Estimates for ideal, clean interfaces

{"compound": "SrPd5 (0001)/Rb2O (111)", "method": "ML-r2SCAN+rVV10", "remark": "this method failed a lab check: work of separation", "work of separation W_sep [J/m2]": 0.74}
{"compound": "TaO2 (110)/Ir4Si5 (001)", "method": "ML-r2SCAN+rVV10", "work of separation W_sep [J/m2]": 1.99}
{"compound": "LaGaO3 (100)/ZnSe (110)", "method": "ML-r2SCAN+rVV10", "work of separation W_sep [J/m2]": 1.29}
{"compound": "ZrTe (11-20)/KO (111)", "method": "ML-r2SCAN+rVV10", "remark": "this method failed a lab check: work of separation", "work of separation W_sep [J/m2]": 0.3}
{"compound": "Mo (110) in contact with Ta-terminated Ta2N (10−11) (ε-Fe2N type)", "method": "ML-r2SCAN+rVV10", "remark": "this method has passed no lab check, and failed one on pairs that react", "work of separation W_sep [J/m2]": 4.8}
{"compound": "ZrS (001)/hexagonal BN (0001)", "method": "ML-r2SCAN+rVV10", "remark": "this method failed a lab check: work of separation", "work of separation W_sep [J/m2]": 0.4}
{"compound": "Ag3Sn (100)/Zr5Te4 (100)", "method": "ML-r2SCAN+rVV10", "work of separation W_sep [J/m2]": 1.09}
{"compound": "La (111) in contact with ScN (001) (rock salt type)", "method": "ML-r2SCAN+rVV10", "remark": "this method failed its lab check", "work of separation W_sep [J/m2]": 1.52}
{"compound": "Pm-3n Mo3Ge(100) on I-42d CuBSe2(110)", "method": "ML-r2SCAN+rVV10", "remark": "this method failed a lab check: work of separation", "work of separation W_sep [J/m2]": 2.23}
{"compound": "TiSe2 (0001)/PtAl (111)", "method": "ML-r2SCAN+rVV10", "work of separation W_sep [J/m2]": 1.13}
{"compound": "TbMg (111)/HfTe2 (0001)", "method": "ML-r2SCAN+rVV10", "work of separation W_sep [J/m2]": 1.8}
{"compound": "CaCN2 (01-12)/AuBr (001)", "method": "ML-r2SCAN+rVV10", "work of separation W_sep [J/m2]": 0.26}